Neural-network predictions:

Compound  Space group  Theory  Remark  Result
orthorhombic La$_6$Sn$_2$H  Cmce, orthorhombic  ML-r²SCAN+rVV10  -  density of states at the Fermi level 0.73 per eV per atom
monoclinic CoSi$_3$Ru$_8$  C2/m, monoclinic  ML-r2SCAN  -  ρλ product along the least favorable axis 22.6 ×10⁻¹⁶ Ω m²
orthorhombic LiB$_6$Si  Amm2, orthorhombic  ML-HSE06  -  reflectivity below the band gap 0.218
BaLaFeBi2  I-4m2  ML-r²SCAN+rVV10  -  bulk modulus −V(∂P/∂V) 42 GPa
trigonal Zn$_4$GaAl  P-3m1, trigonal  ML-r2SCAN  -  cell volume per atom 15.4 Å^3/atom
melt-quenched amorphous Si$_{0.72}$Li$_{0.23}$Zr$_{0.05}$O$_{1.66}$  -  ML-r²SCAN+rVV10  a learned potential made the glass  average cation coordination number 4.00
Mg15Al15Zn3Si4  P-6m2  ML-r2SCAN  -  interband contribution to ε$_2$ at 0.5 eV 139
monoclinic Mg$_2$Au$_4$Sn  C2/m, monoclinic  ML-r2SCAN  -  width of the hyperbolic region 0.000 eV